Estimated by a model fitted to DFT

monoclinic gallium sesquioxide, sulfur substitutional on oxygen neighboring a copper substitutional on gallium by surrogate hybrid DFT (HSE06) -> association energy for Cu_{Ga}× + S_{O}× → (Cu_{Ga}–S_{O})× (positive means attraction) 1.43 eV
indium gallium zinc oxide (P2/m), yttrium substitutional on gallium neighboring a nitrogen substitutional on oxygen, alloy in an ordered configuration by ML-predicted hybrid DFT (HSE06) -> association energy for N_{O}× + Y_{Ga}× → (N_{O}–Y_{Ga})× (positive means attraction) -0.25 eV
hafnium zirconate (Pc), silicon substitutional on hafnium neighboring a fluorine substitutional on oxygen, alloy in an ordered configuration by surrogate hybrid DFT (HSE06) -> association energy for F_{O}• + Si_{Hf}× → (F_{O}–Si_{Hf})• (positive means attraction) 0.54 eV
4H-carborundum, boron substitutional on silicon neighboring a silver substitutional on silicon by ML-estimated hybrid DFT (HSE06) -> association energy for Fermi energy at mid-gap (positive means attraction) 0.09 eV
2H-MoS2 (P63/mmc), C on S's site next to Ge on Mo's site by ML-predicted hybrid DFT (HSE06) -> association energy for C_{S}′ + Ge_{Mo}′ → (C_{S}–Ge_{Mo})′′ (positive means attraction) 0.33 eV
zinc-blende InP (F-43m), Na on In's site next to interstitial H by ML-hybrid DFT (HSE06) -> association energy for Fermi energy at the valence band edge (positive means attraction) 0.92 eV
alpha-Al2O3 (R-3c), Ca on Al's site next to Li on Al's site by ML-estimated hybrid DFT (HSE06) -> association energy for Ca_{Al}′ + Li_{Al}′′ → (Ca_{Al}–Li_{Al})′′′ (positive means attraction) -0.82 eV
wurtzite AlN (P63mc), Hf on Al's site next to Sn on Al's site by ML-predicted hybrid DFT (HSE06) -> association energy for Fermi energy at the valence band edge (positive means attraction) -0.56 eV
monoclinic zirconium(IV) oxide (P21/c), cadmium substitutional on zirconium neighboring a silver substitutional on zirconium by surrogate hybrid DFT (HSE06) -> association energy for Ag_{Zr}′′ + Cd_{Zr}′′ → (Ag_{Zr}–Cd_{Zr})′′′′ (positive means attraction) -0.31 eV
α-quartz silicon(IV) oxide, interstitial lithium atom neighboring a calcium substitutional on silicon by ML-estimated hybrid DFT (HSE06) -> association energy for Ca_{Si}× + Li_{i}• → (Ca_{Si}–Li_{i})• (positive means attraction) 1.08 eV
bixbyite scandium sesquioxide, interstitial cobalt atom neighboring the scandium vacancy by ML-estimated hybrid DFT (HSE06) -> association energy for V_{Sc}′′ + Co_{i}•• → (V_{Sc}–Co_{i})× (positive means attraction) 3.94 eV
BN (F-43m), Li on B's site next to Sb on B's site by ML-predicted hybrid DFT (HSE06) -> association energy for Li_{B}′′ + Sb_{B}× → (Li_{B}–Sb_{B})′′ (positive means attraction) 0.77 eV